| crystal | space group | system | method | remark | result |
|---|---|---|---|---|---|
| amorphous Sn49Si37Hf9In5 oxide | - | - | ML-r²SCAN | a learned potential made the glass | ε(0) 10.3 |
| amorphous Si56Mg44 oxynitride with 23% N | - | - | ML-r²SCAN+rVV10 | a learned potential made the glass | density ρ 2.82 g/cm³ |
| LaY<sub>7</sub>B<sub>16</sub> | P2/m | - | ML-r²SCAN+rVV10 | - | G 122 GPa |
| Zr3Zn3Cd2B | P2/c | - | ML-r²SCAN | - | bulk modulus K 106 GPa |
| CaRh<sub>2</sub>Ga<sub>2</sub> | P4/nmm | - | ML-r²SCAN | - | ω<sub>p</sub> 3.69 eV |
| Ti19N20 | P4/mmm | - | ML-r²SCAN | - | G 196 GPa |
| hafnium carbide (HfC) | Fm-3m | neutral carbon vacancy (VC), C-rich | ML-r²SCANh | - | defect formation enthalpy ΔH<sub>f</sub> 1.60 eV |
| Tl2Cs2OCl2 | I4/mmm | - | ML-r²SCAN+rVV10 | - | effective mass (holes) 0.86 mₑ |
| film of largely disordered Ti on ZrO<sub>2</sub>, interfacial oxygen 7 nm⁻² | - | - | ML-r²SCAN | a learned potential made the glass | work of adhesion W<sub>ad</sub> for rigid separation 4.08 J/m^2 |
| GaAl<sub>3</sub>O<sub>6</sub> | R-3 | neutral aluminum vacancy (VAl), Al-rich | ML-r²SCAN | - | defect formation enthalpy ΔH<sub>f</sub> 12.85 eV |
| MoNi<sub>4</sub>/Si (110) interface, with Zr segregation | - | - | ML-r²SCAN with HSE06 band edges | this method failed a lab check | electron barrier height 0.46 eV |
| a-Si<sub>31.8</sub>La<sub>8</sub>O<sub>29.5</sub>N<sub>30.7</sub> | - | - | ML-r²SCAN | a learned potential made the glass | ε(0) 10.8 |
| Cu(Li) alloy at 500 K | - | - | ML-r²SCAN | - | ΔG<sub>seg</sub> at grain boundaries -0.25 eV |
| amorphous FeAlTiTa alloy (atomic ratio Fe:Al:Ti:Ta = 44:35:16:5) | - | - | ML-r²SCAN | a learned potential made the glass | density ρ 5.95 g/cm³ |
| Sn2SeS | R-3m | - | ML-HSE | - | estimated band gap E<sub>g</sub> 0.00 eV |
| YCuO<sub>2</sub> | P6<sub>3</sub>/mmc | hydrogen interstitial (H<sub>i</sub>) | ML-r²SCAN with HSE06 band edges | further charges may be stable | acceptor ionization energy (0/1-) 2.12 eV |